Machine-learning estimates, not calculations

CsCl-type NdCd (110)/cubic Cu3NbS4 (110) / estimated r2SCAN+rVV10 (remark: this method failed a lab check: work of separation) / work of separation: 1.75 J/m²
cubic TbHg (100)/tetragonal BaCu2O2 (001) / estimated r2SCAN+rVV10 (remark: this method failed a lab check: work of separation) / work of separation: 2.96 J/m²
hexagonal Ta2AlC (0001)/hexagonal WC (10-11) / estimated r2SCAN+rVV10 / work of separation: 5.66 J/m²
InSe (0001) [P-6m2]/tetragonal Sr4As2O (001) / estimated r2SCAN+rVV10 / work of separation: 0.44 J/m²
C15 NdPt2 (111)/rock-salt LiF (100) / estimated r2SCAN+rVV10 (remark: this method failed a lab check: work of separation) / work of separation: 0.61 J/m²
rhombohedral RbHoSe2 (0001)/zircon-type CaCrO4 (100) / estimated r2SCAN+rVV10 / work of separation: 0.33 J/m²
Pnma CoB(210) on Pm-3m PrCd(110) / estimated r2SCAN+rVV10 / work of separation: 2.95 J/m²
Pm-3m HoTl(110) on P42/mnm RuO2(101) / estimated r2SCAN+rVV10 / work of separation: 3.49 J/m²
pyrochlore Bi2Ru2O7 (100)/C49 ZrSi2 (010) / estimated r2SCAN+rVV10 / work of separation: 3.58 J/m²
cubic AlAs (111)A/cubic CdS (111)A / estimated r2SCAN+rVV10 / work of separation: 1.18 J/m²
Pnma SrHfO3(101) on Pa-3 PtP2(100) / estimated r2SCAN+rVV10 / work of separation: 1.43 J/m²
cubic LaTe (100)/hexagonal Pm (0001) / estimated r2SCAN+rVV10 / work of separation: 1.36 J/m²
cubic AuZn (100)/tetragonal BaHfN2 (001) / estimated r2SCAN+rVV10 (remark: this method failed a lab check: work of separation) / work of separation: 1.16 J/m²
cubic Cs2PbCl6 (110)/cubic RbI (110) / estimated r2SCAN+rVV10 / work of separation: 0.28 J/m²
P-3m1 PtSe2(0001) on Cmcm V2B3(111) / estimated r2SCAN+rVV10 / work of separation: 1.02 J/m²
orthorhombic TiSi (110)/tetragonal Ba2OTe (001) / estimated r2SCAN+rVV10 (remark: this method failed a lab check: work of separation) / work of separation: 0.82 J/m²
fluorite-type PrH2 (111)/monoclinic Ni3Sn4 (100) / estimated r2SCAN+rVV10 / work of separation: 2.13 J/m²
tetragonal AcOBr (001)/cubic Ag3PO4 (100) / estimated r2SCAN+rVV10 / work of separation: 0.8 J/m²
orthorhombic PtGe2 (110)/orthorhombic BiInO3 (100) / estimated r2SCAN+rVV10 (remark: this method failed a lab check: work of separation) / work of separation: 1.21 J/m²
Pm-3n Nb3Te(111) on P63/mmc TlInS2(0001) / estimated r2SCAN+rVV10 (remark: this method failed a lab check: work of separation) / work of separation: 1.52 J/m²
cubic LaSn3 (111)/monoclinic MoO2 (100) / estimated r2SCAN+rVV10 / work of separation: 1.07 J/m²
Heusler Co2FeSi (110)/cubic NaCl (110) / estimated r2SCAN+rVV10 (remark: this method failed a lab check: work of separation) / work of separation: 0.8 J/m²
trigonal CaCd2P2 (10-11)/antifluorite Na2O (111) / estimated r2SCAN+rVV10 / work of separation: 0.47 J/m²
hexagonal Co (10-11)/cubic PdCu3 (100) / estimated r2SCAN+rVV10 / work of separation: 3.53 J/m²